Estimated by a model fitted to DFT

silicon, Mg on a lattice site complexed with Te on a lattice site by ML-estimated HSE06 hybrid DFT → binding energy (positive if they attract) (Mg_Si(-1) + Te_Si(+2) → Mg_Si–Te_Si(+1)) 1.87 eV
4H-silicon carbide, C-site vacancy complexed with interstitial Cr by ML-estimated HSE06 hybrid DFT (remark: shallow levels aren't counted) → transition level above valence band (+3/+2) 0.23 eV
α-quartz germanium dioxide (P3121, trigonal), Mg-for-Ge substitution complexed with a Sr-for-Ge substitution by ML-HSE06 hybrid DFT → binding energy (positive if they attract) (between neutral defects) 3.05 eV
monoclinic hafnium oxide (P21/c, monoclinic), interstitial Na complexed with interstitial O by ML-predicted HSE06 hybrid DFT → binding energy (positive if they attract) (Fermi level at the host's own trapped hole's level) -0.83 eV
HZO (Pc, monoclinic), Mg-for-Zr substitution complexed with a Ta-for-Hf substitution, long-range-ordered alloy by ML-estimated HSE06 hybrid DFT → binding energy (positive if they attract) (Fermi level at the host's own trapped hole's level) 0.16 eV
β-silicon nitride, N antisite on the Si site complexed with a P-for-Si substitution by ML-HSE06 hybrid DFT → binding energy (positive if they attract) (N_Si(0) + P_Si(+1) → N_Si–P_Si(+1)) 0.61 eV
gallium arsenide, Al-for-Ga substitution complexed with a Nb-for-Ga substitution by ML-estimated HSE06 hybrid DFT → binding energy (positive if they attract) (Al_Ga(0) + Nb_Ga(+1) → Al_Ga–Nb_Ga(+1)) 0 eV
rutile (titanium dioxide), La-for-Ti substitution complexed with a Zn-for-Ti substitution by ML-predicted HSE06 hybrid DFT → binding energy (positive if they attract) (La_Ti(0) + Zn_Ti(0) → La_Ti–Zn_Ti(0)) 0.71 eV
quartz (silica) (P3221, trigonal), Ga-for-Si substitution complexed with a Nb-for-Si substitution by ML-HSE06 hybrid DFT (remark: shallow levels aren't counted) → transition level above valence band (+1/0) 0.59 eV
ceria (CeO2), Al-for-Ce substitution complexed with a F-for-O substitution by ML-predicted HSE06 hybrid DFT → binding energy (positive if they attract) (between neutral defects) 3.13 eV
2H-molybdenum disulfide (P63/mmc, hexagonal), La-for-Mo substitution complexed with interstitial N by ML-estimated HSE06 hybrid DFT (remark: shallow levels aren't counted) → transition level above valence band (-1/-2) 1.37 eV
zinc-blende CdTe (F-43m), Ca on Cd's site next to Ge on Cd's site by ML-estimated HSE06 hybrid DFT → binding energy (positive if they attract) (Fermi level at the valence band's top) 0.13 eV
orthorhombic disilicon dinitride oxide, Mn hopping between interstitial positions, q = +1 by ML-predicted r2SCAN meta-GGA → migration barrier 0.35 eV
germanium, Cu on a lattice site complexed with Ga on a lattice site by estimated HSE06 hybrid DFT (remark: shallow levels aren't counted) → transition level above valence band (-1/-2) 0.23 eV
zinc-blende ZnSe (F-43m), Be on Zn's site next to a vacancy of Se by estimated HSE06 hybrid DFT → binding energy (positive if they attract) (Be_Zn(0) + v_Se(+2) → Be_Zn–v_Se(+2)) 0.2 eV
gallium nitride, Li-for-Ga substitution complexed with an Y-for-Ga substitution by ML-predicted HSE06 hybrid DFT → binding energy (positive if they attract) (Li_Ga(0) + Y_Ga(0) → Li_Ga–Y_Ga(0)) 0.35 eV
carbon (Fd-3m, cubic), Ag on a lattice site complexed with a lattice vacancy by surrogate HSE06 hybrid DFT → binding energy (positive if they attract) (Ag_C(-1) + v_C(0) → Ag_C–v_C(-1)) 9.58 eV
sapphire (alumina), Ga-for-Al substitution complexed with a Te-for-O substitution by ML-estimated HSE06 hybrid DFT → binding energy (positive if they attract) (Ga_Al(-2) + Te_O(0) → Ga_Al–Te_O(-2)) 1.04 eV
InP (F-43m), Ni migration by the interstitial mechanism, zinc-blende, charge +1 by ML-r2SCAN meta-GGA → migration barrier 0.59 eV
hexagonal lanthanum oxide (P-3m1, trigonal), P-for-O substitution complexed with an Y-for-La substitution by ML-HSE06 hybrid DFT → binding energy (positive if they attract) (between neutral defects) 0.33 eV
cubic Y2O3 (Ia-3), Cu on Y's site next to P on Y's site by ML-predicted HSE06 hybrid DFT → binding energy (positive if they attract) (Cu_Y(0) + P_Y(+2) → Cu_Y–P_Y(+2)) 1.03 eV
magnesium oxide, Ag-for-Mg substitution complexed with an Y-for-Mg substitution by estimated HSE06 hybrid DFT (remark: shallow levels aren't counted) → transition level above valence band (+2/+1) 0.36 eV
β-gallium oxide, P-for-O substitution complexed with interstitial Fe by ML-estimated HSE06 hybrid DFT → binding energy (positive if they attract) (P_O(+1) + Fe_i(+2) → P_O–Fe_i(+3)) 0.05 eV
monoclinic zirconia, Cl-for-O substitution complexed with interstitial Mn by ML-estimated HSE06 hybrid DFT → binding energy (positive if they attract) (Fermi level at the conduction band's bottom) 0.41 eV
hafnium silicate (I41/amd, tetragonal), Y-for-Hf substitution complexed with a Zn-for-Hf substitution by surrogate HSE06 hybrid DFT → binding energy (positive if they attract) (Fermi level at the valence band's top) 0.49 eV
fluorite-type calcium fluoride, N hopping between interstitial positions, q = -3 by ML-predicted r2SCAN meta-GGA → migration barrier 1.77 eV
bixbyite scandium oxide, Se hopping between interstitial positions, q = +2 by estimated r2SCAN meta-GGA → migration barrier 1.71 eV
bixbyite indium oxide, La-for-In substitution complexed with interstitial Co by ML-HSE06 hybrid DFT → binding energy (positive if they attract) (La_In(0) + Co_i(+3) → La_In–Co_i(+3)) 0.2 eV
ZnTe (F-43m), B on Zn's site next to interstitial Ni by estimated HSE06 hybrid DFT → binding energy (positive if they attract) (B_Zn(+1) + Ni_i(+1) → B_Zn–Ni_i(+2)) -0.1 eV
InGaZnO4 (P2/m), Be on Ga's site next to Ti on Zn's site, an ordered alloy by ML-predicted HSE06 hybrid DFT → binding energy (positive if they attract) (Be_Ga(0) + Ti_Zn(+2) → Be_Ga–Ti_Zn(+2)) 0.13 eV